Estimated by a model fitted to DFT

Formula & Case & Theory & Energy barrier for diffusion (excluding formation) [eV] \\
\hline
GaN & Ga-site Fe with an adjacent Ga vacancy, q = -2, wurtzite & surrogate r2SCAN & 2.16 \\